Rough figures, taken from calculations and perturbed at random.

The value we adopt for the approximate r2SCAN upper limit of the migration energy for three-dimensional diffusion of He interstitial migration in aluminium nitride (AlN) (q=0) is 2.07 eV.
Within the approximate r²SCAN+rVV10 with HSE06 band edges approximation, the p-type barrier height for Ir₃Ge₇ (100)/magnesium oxide (100) (remark: this method failed a lab check: a barrier's change between two metals on one substrate) takes the value 3.57 eV.
Approximate r2SCAN puts the strongest segregation energy for Pd-doped Ta at 600 K at -0.2 eV.
Within the approximate HSE06 approximation, the binding energy E_b (neutral pair from neutral constituents, energy cost of separating the pair) for Y on Al's site next to Y on Al's site in wurtzite AlN (P63mc) takes the value -0.34 eV.
Modelling the (Liᵢ + Lu_Hf) complex in m-hafnium dioxide (remark: some electrons of Lu_Hf–Li_i(-1) may be the host's own) with approximate PBE0, one finds that the binding energy E_b (Lu_Hf′ + Liᵢ× → (Lu_Hf-Liᵢ)′, energy cost of separating the pair) is about -0.10 eV.
The approximate HSE06 data give the E(−2/−3) - E_VBM for the (Vac_Ga + Sc_Ga) complex in gallium(III) nitride (GaN) (remark: Sc_Ga–v_Ga can rearrange into a lower defect) as about 2.45 eV.
Turning to a (10-13) grain boundary in Ru, second form, with its roomy atom taken out and its tight atom taken out, the approximate r²SCAN (Ansatz, on a learned potential's structure, mesh ang: 32) GB segregation energy E_seg per defect amounts to -0.8 eV.
Modelling gallium replacing silicon at site 1 (surrounded by 3 Ge and 1 Si) in atomic layer 3 of sample 17 of an amorphous Ti₀.₅₀(Si,Ge)0.50 contact on Si₀.₅Ge₀.₅ with approximate HSE06 + SOC, one finds that the energy of segregation from the bulk is -0.46 eV.
The approximate r2SCAN band offset shift (Si₀.₅Ge₀.₅ − Si) for interstitial oxygen at the interface of Si₀.₅Ge₀.₅ grown on (001)-oriented silicon (1.69×10¹⁴ per cm²) (remark: the alloy is an ordered stand-in) is 0.08 eV.
At the approximate r2SCAN level, the barrier to migration along the (1 0 0) plane for F migration by the vacancy mechanism in HfO2 (P21/c, monoclinic, on O's site, paired with a vacancy of O, charge +1) is about 2.96 eV.
Our approximate r²SCAN+rVV10 with HSE06 band edges estimate of the n-type barrier height for Cmcm FeAl6(111) on C2/c ZnSiO3(010) (remark: this method failed a lab check: a barrier's change between two metals on one substrate) is 1.4 eV.
Applied to the Ge/Si(111) heterojunction, approximate HSE06 gives the hole barrier from Ge into Si as 0.9 eV.
